Rough figures, taken from calculations and perturbed at random

approximate HSE06 run on HfZrO4 (Pc), Ta at a site normally held by Hf adjacent to one Sc atom in place of a host Hf atom, an ordered alloy (remark: some electrons of Sc_Hf–Ta_Hf(-4) may be the host's own; some electrons of Sc_Hf–Ta_Hf(-5) may be the host's own) finished: -4/-5 ionization level above the VBM = 5.78 eV